Estimates from a network trained on simulations for known or invented materials (not calculations):

PtC$_2$O$_4$ in I$\bar{4}$2d, tetragonal was studied in ML-r2SCAN meta-GGA, where its hole Frohlich coupling equals 2.09.
Within ML-r2SCAN meta-GGA, SeO3 in Pc is found to have a hole Frohlich coupling of 7.2.
Ca2GeTeS2 in Pc was studied in ML-r2SCAN+rVV10 and r2SCAN, where its hole Frohlich coupling equals 1.51.
ScGaS$_3$ in Pnma, orthorhombic was studied in ML-r2SCAN meta-GGA, where its hole Frohlich coupling equals 1.66.
Zn$_4$CoAgTe$_4$S$_2$ in P$\bar{1}$, triclinic was studied in ML-r2SCAN+rVV10 and r2SCAN, where its hole Frohlich coupling equals 0.57.
KCu$_3$S$_2$ in C2/m, monoclinic was studied in ML-r2SCAN+rVV10 and r2SCAN, where its hole Frohlich coupling equals 1.81.
Within ML-r2SCAN+rVV10 and r2SCAN, ordered Bi$_2$Se$_{1.5}$Te$_{1.5}$ in Pmc2$_1$, orthorhombic is found to have a hole Frohlich coupling of 0.86.
Within ML-r2SCAN meta-GGA, Tb$_4$SbAsO$_3$ in C2/m, monoclinic is found to have a hole Frohlich coupling of 1.17.